Surrogate-model predictions

ML-estimated HSE06 gives the K-Sc pair (K_i–Sc_Al) in AlN an E_bind (energy cost of separating the pair) for Sc_Al⁰ + K_i¹⁺ -> (Sc_Al–K_i)¹⁺ of 0.18 eV.
estimated HSE06 gives the W-Ta pair (W_In–Ta_In) in InP an E_bind (energy cost of separating the pair) for Fermi level at the valence band maximum of -1.48 eV.
ML-predicted HSE06 gives the vacancy-Hf pair (V_N–Hf_Ga) in GaN an E_bind (energy cost of separating the pair) for Hf_Ga¹⁺ + V_N¹⁺ -> (Hf_Ga–V_N)²⁺ of -0.57 eV.
ML-estimated HSE06 gives the Cu-Y pair (Cu_i–Y_Ga) in GaP an E_bind (energy cost of separating the pair) for Y_Ga⁰ + Cu_i¹⁺ -> (Y_Ga–Cu_i)¹⁺ of 0.23 eV.
ML-predicted HSE06 gives the Mo-Be pair (Mo_La–Be_Al) in rhombohedral AlLaO3 an E_bind (energy cost of separating the pair) for Fermi level in the middle of the gap of 0.34 eV.
ML-estimated HSE06 predicts that the K-Zr pair (K_i–Zr_In) in GaInO4Zn (P2/m, No. 10) (compositionally ordered alloy) has an E_bind (energy cost of separating the pair) for Zr_In¹⁺ + K_i¹⁺ -> (Zr_In–K_i)²⁺ of -0.24 eV.
ML-HSE06 predicts that the Mg-Be pair (Mg_Si–Be_Si) in low quartz (O2Si) has an E_bind (energy cost of separating the pair) for Fermi level at the valence band maximum of 2.29 eV.
surrogate HSE06 predicts that the Lu-Ag pair (Lu_B–Ag_B) in h-BN has an E_bind (energy cost of separating the pair) for Ag_B⁰ + Lu_B⁰ -> (Ag_B–Lu_B)⁰ of 1.71 eV.